Machine-learning estimates, not calculations

| Crystal | Space group | System | Functional | Remark | Result |
|---|---|---|---|---|---|
| monoclinic HfO2 | P21/c | one Cu atom in an interstitial position as a nearest neighbour of F on the O sublattice | surrogate HSE06 | shallow levels aren't counted | +2/0 level relative to the VBM 4.49 eV |
| HfZrO4 | Pc | complex of Al in place of one Hf atom and a Lu_Zr substitution, an ordered alloy | ML-HSE06 | shallow levels aren't counted | location of ε(+1/0) above the valence band edge 0.53 eV |
| β-Ga2O3 | - | complex of a Ti_Ga substitution and a Ga atom at an interstitial site | ML-predicted HSE06 | shallow levels aren't counted | transition level above valence band (+4/+3) 2.2 eV |
| wurtzite AlN | P63mc | B_Al-W_Al complex | ML-estimated HSE06 | shallow levels aren't counted | E(0/-1) − E_VBM 4.78 eV |
| zircon-type HfSiO4 | - | Ta on Si's site next to Ti on Si's site | ML-predicted HSE06 | shallow levels aren't counted | -2/-3 charge-state transition energy above the VBM 6.81 eV |
| α-quartz SiO2 | P3221 | sulfur on the oxygen site beside sodium at a silicon site | ML-predicted HSE06 | shallow levels aren't counted | transition level above valence band (-1/-3) 5.16 eV |
| litharge-type SnO | - | S_O-Co_i pair | estimated HSE06 | shallow levels aren't counted | ε(+2/+1) above the valence band maximum 0.38 eV |
| wurtzite GaN | - | interstitial K beside a Cd atom occupying a Ga site | ML-estimated HSE06 | shallow levels aren't counted | transition level above valence band (+1/0) 0.05 eV |
| h-BN | P63/mmc | interstitial Li next to an extra, interstitial Mn atom | ML-estimated HSE06 | shallow levels aren't counted | transition level above valence band (+1/0) 3.92 eV |
| Cu2O | Pn-3m | 1NN complex of an interstitial Cr atom with a single O vacancy | estimated HSE06 | shallow levels aren't counted | ε(+2/+1) above the valence band maximum 0.73 eV |
| α-Al2O3 | - | Ge replacing an Al atom beside a Be_Al substitution | ML-HSE06 | shallow levels aren't counted | transition level for 0/-2 relative to the VBM 6.08 eV |
| 4H-SiC | P63mc | Al_Si-Cr_i complex | ML-HSE06 | shallow levels aren't counted | +1/0 thermodynamic level (from VBM) 1.58 eV |
| c-Si | - | one Ag atom in place of a host Si atom immediately neighbouring a single Mn interstitial | ML-predicted HSE06 | shallow levels aren't counted | position of the 0/-1 level above the VBM 0.97 eV |
| wurtzite ZnO | - | Al on the Zn site paired with a C atom occupying a Zn site | surrogate HSE06 | shallow levels aren't counted | ε(+3/+1) − E_V 1.82 eV |
| anatase TiO2 | I41/amd | interstitial N beside In at a Ti site | estimated HSE06 | shallow levels aren't counted | (+1/0) level measured from the valence band maximum 2.33 eV |
| bulk 2H-MoS2 | - | vacant S site next to interstitial N | ML-estimated HSE06 | shallow levels aren't counted | transition level above valence band (0/-1) 0.65 eV |
| zinc-blende InP | F-43m | N on P's site next to interstitial vanadium (V, which isn't a vacancy) | ML-HSE06 hybrid DFT | shallow levels aren't counted | transition level above valence band (+1/0) 1.19 eV |
| bixbyite In2O3 | Ia-3 | extra N atom between lattice sites in the first coordination shell of Hf substituting for In | ML-estimated HSE06 | shallow levels aren't counted | location of ε(+3/+2) above the valence band edge 0.84 eV |
| B1 MgO | - | 1NN complex of substitutional N on the O site with Sb on the Mg sublattice | estimated HSE06 | shallow levels aren't counted | energy of the +1/0 transition above the valence band top 3.82 eV |
| beta-Si3N4 | P63/m | complex of lithium in place of one silicon atom and a vacancy on the nitrogen site | ML-HSE06 | shallow levels aren't counted | thermodynamic +1/0 level above the valence band 0.86 eV |
| zinc-blende GaP | - | first-neighbour pair formed by the K_i defect and the Mn_i defect | surrogate HSE06 | shallow levels aren't counted | E(+2/+1) − E_VBM 0.96 eV |
| ceria (CeO2) | Fm-3m | interstitial H next to interstitial H | estimated HSE06 | shallow levels aren't counted | transition level for +2/0 relative to the VBM 3.23 eV |
| diamond (C) | - | Br_C-P_C pair | ML-estimated HSE06 | shallow levels aren't counted | thermodynamic charge transition level (+3/+2) from the valence band 0.94 eV |
| cassiterite (SnO2) | - | niobium replacing a tin atom next to an extra, interstitial chromium atom | ML-HSE06 | shallow levels aren't counted | transition level above valence band (+2/+1) 2.13 eV |
| InGaZnO4 | P2/m | B on the In site next to a V_In vacancy, an ordered alloy | ML-estimated HSE06 | shallow levels aren't counted | energy of the +1/0 transition above the valence band top 0.69 eV |
| SiGe, ordered as zinc blende (the real alloy is random) | - | Ag_Si-V_Si complex | ML-HSE06 | shallow levels aren't counted | thermodynamic +1/0 level above the valence band 0.1 eV |
| tetragonal SrTiO3 | - | substitutional Al on the Ti sublattice next to a Cd_Ti substitution | ML-HSE06 | shallow levels aren't counted | location of ε(0/-1) above the valence band edge 0.58 eV |
| zinc-blende ZnS | F-43m | Li occupying one Zn site directly beside the Ag_Zn substitutional defect | ML-HSE06 | shallow levels aren't counted | 0/-1 ionization level above the VBM 0.37 eV |